Estimates, from a fitted model

Columns: ML-estimated bulk modulus [GPa]; ML-estimated formation enthalpy [eV/atom]; ML-estimated characteristic Debye temperature [K]; ML-estimated shear modulus G [GPa]
Mn5Sr6O16 (Cmce, No. 64) is 128 -2.59 470 71
Mn0.95Cu0.05SnO3 is 163 -1.97 465 66
PtLaB (I4_1md, No. 109) is 134 -0.80 240 40
SrGe3S4 is 38.6 -0.81 267 22
RuMoMg2O7 is 105 -2.17 440 44
GdLa4BS9 is 72 -2.15 280 31
MgAs is 54 -0.59 323 31
YSi3B is 105 -0.40 488 62